Values estimated by a neural network (not calculations):

ML-r2SCAN meta-GGA run on Ba₆Mg₇H₂₆ (C2/m) finished: estimated band gap = 3.28 eV
ML-HSE06 on a learned potential's paths run on C₁₅H₁₈O₂ (P1̄), carbon vacancy migration, ion charge: 2, path: the easiest finished: barrier height for migration = 1.00 eV
ML-r2SCAN meta-GGA run on Sr3CaTiN4 (Pnna) finished: optical dielectric constant = 5.62
ML-HSE06+SOC run on junction between In₀.₃₇₅Ga₀.₆₂₅As₀.₆₈₇₅Sb₀.₃₁₂₅ and In₀.₆₂₅Al₀.₃₇₅As₀.₇₅Sb₀.₂₅ on InAs(001) (remark: this method failed a lab check) finished: conduction band offset (In₀.₆₂₅Al₀.₃₇₅As₀.₇₅Sb₀.₂₅ relative to In₀.₃₇₅Ga₀.₆₂₅As₀.₆₈₇₅Sb₀.₃₁₂₅) = 0.30 eV
ML-r2SCAN meta-GGA run on Zr₂Ga₃Ir₃Rh (Fm3̄m) finished: estimated band gap = 0.00 eV
ML-DD-r2SCANH with spin-orbit coupling run on RbGaF₄ (I4/mcm) finished: estimated band gap = 11.26 eV
an ML model of a learned potential run on amorphous Si₀.₅₅Al₀.₃₁Y₀.₁₄O₁.₅N₀.₁₉ finished: mass per unit volume = 2.94 g cm⁻³
ML-r2SCAN+rVV10 run on 1L-Bi₂Te₃/ZrTe₂ interface finished: rigid work of separation = 0.25 J m⁻²
ML-HSE06+SOC run on junction between InAs and ZnSe on GaSb(001) (remark: this method failed a lab check) finished: valence band offset (InAs relative to ZnSe) = 0.51 eV
ML-r2SCAN+rVV10 with HSE06 band edges run on Pm-3m CsCl(110) on Fm-3m RbF(100), fit 2 finished: valence band offset (CsCl relative to RbF) = 1.32 eV
ML-r2SCAN meta-GGA run on NbB4 (Pnnm) finished: αV/3 at 300 K = 5.0 10⁻⁶/K
ML-r2SCAN meta-GGA run on Mg₂ScInNiAg (Cmcm) finished: room-temperature resistivity = 20.6 μΩ cm
ML-r2SCAN with HSE06 band edges run on Ir2Si on ZnO(10-10) (remark: this method failed a lab check) finished: Ec − EF at the interface = -0.12 eV
ML-HSE06 on a learned potential's paths run on wolframite InNbO₄, indium vacancy migration, ion charge: 3, path: the easiest finished: barrier height for migration = 2.29 eV
an ML model of a learned potential run on amorphous La₂O₃-SiO₂-TiO₂ (37.9 mol% La₂O₃ and 17.9 mol% TiO₂, balance SiO₂) finished: mass per unit volume = 4.96 g cm⁻³
ML-r2SCAN meta-GGA run on SrPa₂O₆ (Immm) finished: optical dielectric constant = 4.96
ML-r2SCAN+rVV10 run on FrCsCu₂Cl₆ (C2/c) finished: effective mass (holes) = 8.0 m_0
ML-r2SCAN+rVV10 run on amorphous HfO₂-K₂O-P₂O₅ (21.8 mol% K₂O and 6.4 mol% P₂O₅, balance HfO₂) (remark: a learned potential made the glass) finished: formation energy = -3.27 eV per atom
ML-r2SCAN meta-GGA run on ScP on Ge(110) finished: interfacial energy = 0.78 J m⁻²
ML-r2SCAN+rVV10 run on AlAs(110)/MnTe(101̄2) interface (remark: this method failed a lab check) finished: work per unit area to separate the interface into two free surfaces = 0.77 J m⁻²
ML-r2SCAN meta-GGA run on Y2TlSnPd11Au (P3m1) finished: estimated band gap = 0.00 eV
ML-r2SCAN+U run on BaZn₂(PO₄)₂ (I2₁2₁2₁), (0 1 0) surface, from the bulk band edges finished: E_vac − E_VBM = 7.61 eV
an ML model of the study of a defect (r2SCAN+rVV10, against HSE06's band edges) run on Al₂In₃₅Ga₃As₄₀ (P2₁/c), Hᵢ center (remark: further charges may be stable) finished: defect formation energy E_f (EF at midgap, most favorable chemical potentials) = 1.30 eV
ML-r2SCAN+rVV10 run on Fe(110)/Mo-ended A15-structured Mo₃Si(001) (remark: this method failed a lab check) finished: reversible work per unit area to separate the interface into two free surfaces = 4.17 J m⁻²